ML-r2SCAN predicts that Mn4Fe3S7 (space group #67) (300 K) has a lattice thermal conductivity without isotope scattering of 4 W m-1 K-1.
ML-r²SCAN with hybrid band edges gives the SiGe–a-ZnO0.73N0.18 interface (remark: a learned potential made the glass; this method failed a lab check) a ΔEc (Zn1O0.73N0.18 relative to SiGe) of -0.5 eV.
ML-r2SCAN predicts that the Ag–Pd antisite pair in YAg2Pd (space group #225) (charge: 0) has a formation energy of a close antisite pair of 0.1 eV.
ML-r2SCAN gives LaCoNiB2 (space group #119) a bulk modulus of 138 GPa.
ML-r²SCAN with HSE06 band edges gives zinc oxide (000-1) contacted by CaAu5 (remark: this method failed a lab check) an electron Schottky barrier of 0.1 eV.
an ML model of the study of adsorption in HSE06+D4 (starting from r²SCAN's structures) gives the (110) Sr10Sn15Pd2Au3 surface (space group #123) a hydrogen adsorption energy E_ads at the HSE06-D4 level of -0.3 eV.
ML-r²SCAN+rVV10 gives amorphous Zr49Se22S29 (remark: a learned potential made the glass) a Young modulus of 92 GPa.
ML-HSE06 + SOC gives Al0.0625Ga0.9375As0.5P0.5/In0.3125Al0.3125Ga0.375As0.125Sb0.875 on GaAs(110) (remark: this method failed a lab check) a conduction band discontinuity ΔEc (positive if higher in In0.3125Al0.3125Ga0.375As0.125Sb0.875) of -0.3 eV.
ML-r²SCAN+rVV10 gives TcOCl (space group #166) an average electron effective mass of 2.3 m_e.
ML-r²SCAN+rVV10 predicts that trigonal titanium diselenide (0001) grown on trigonal SrMg2N2(0001) (remark: this method failed a lab check) has a work of interfacial separation of 0.8 J/m2.
ML-HSE06 predicts that fluorine replacing oxygen in ordered Sr0.75Ca0.25O (space group #65) (remark: further charges may be stable) has a transition level ε(+/0) measured from the VBM of 4.9 eV.
ML-PBEsol predicts that ZrTa2N4 (space group Cmcm) has a bulk modulus of 306 GPa.
ML-r²SCAN+rVV10 with HSE06 band edges gives vanadium ditelluride/single-layer bismuth oxychloride (remark: this method failed a lab check) an electron Schottky barrier of 0.2 eV.
ML-r2SCAN predicts that RuLu3 on amorphous HfSiO4 (remark: a learned potential made the glass; this method failed a lab check) has an effective gate work function φm,eff of 3.7 eV.
ML-r2SCAN gives Nb2Co2Ge (space group #71) a Drude plasma frequency of 3.4 eV.
ML-RPBE predicts that the (100) surface of LaNi2SbTi (space group P4/nmm) has an E_ads(N) from RPBE of -1.9 eV.
ML-r2SCAN gives ordered K0.25Rb0.75TaSb2O6 (space group #15) a predicted bandgap of 2.9 eV.
ML-r²SCAN with HSE06 band edges gives carbon replacing oxygen in MgHf2O5 (space group #63) (remark: further charges may be stable) a transition level ε(0/-) measured from the VBM of 3.2 eV.
ML-r²SCAN with HSE06 band edges gives interstitial sodium in NaSi2MoN5 (space group #2) (in the growth limit that most favours this defect) (remark: further charges may be stable) a defect formation enthalpy with the Fermi energy at midgap of 1.0 eV.
ML-r2SCAN gives La6CrGe2S14 (space group C2221) an average electron effective mass of 4 m_e.
ML-HSE06 predicts that the (10-11) aluminium fluoride surface (space group #167) (from the bulk band edges) has an E_vac − E_VBM of 12.1 eV.
ML-r²SCAN+rVV10 with HSE06 band edges gives I4/mmm Bi2O2Se(103) on R-3c Cr2O3(0001) a valence band discontinuity ΔEv (positive if higher in Bi2O2Se) of 0.9 eV.
ML-r²SCAN+rVV10 predicts that P63/mmc MnSb(10-10) on P63/mmc BaAgP(10-12) (remark: this method failed a lab check) has a work of interfacial separation of 1.1 J/m2.
an ML model of a learned potential gives a-Ge0.55Al0.45O1.775 a ρ of 3.3 g/cc.